Crystal	Theory	Remark	Static dielectric constant
a-Bi68Si32	ML-r²SCAN	a learned potential made the glass	26
melt-quenched amorphous Ga4Sb33Se53Zr10	ML-r²SCAN	a learned potential made the glass	27
melt-quenched amorphous As15Ge9S38Sb38	ML-r²SCAN	a learned potential made the glass	21
melt-quenched amorphous As77Se23	ML-r²SCAN	a learned potential made the glass	14
amorphous Al72Hf24Si4 oxide	ML-r²SCAN	a learned potential made the glass	11
amorphous Si93Ca7 oxynitride with 50% N	ML-r²SCAN	a learned potential made the glass	6.9
amorphous Hf79Lu11Si10 oxide	ML-r²SCAN	a learned potential made the glass	17
amorphous Si45Ge25Ti23Ba7 oxide	ML-r²SCAN	a learned potential made the glass	7.3
melt-quenched amorphous Ti0.64Zr0.2Nb0.16O2.08	ML-r²SCAN	a learned potential made the glass	29
amorphous Si19Ge4Se77	ML-r²SCAN	a learned potential made the glass	6.4
melt-quenched amorphous B0.54Ge0.37H0.09 (2.841 g/cm3)	ML-r²SCAN	a learned potential made the glass	20
melt-quenched amorphous Si0.74N0.26 (2.586 g/cm3)	ML-r²SCAN	a learned potential made the glass	16
melt-quenched amorphous Hf44Se56	ML-r²SCAN	a learned potential made the glass	18
amorphous Si90Y6Zr4 oxynitride with 61% N	ML-r²SCAN	a learned potential made the glass	8
melt-quenched amorphous Nb0.8Ga0.2O2.3	ML-r²SCAN	a learned potential made the glass	19
amorphous As7S63Se30	ML-r²SCAN	a learned potential made the glass	5.9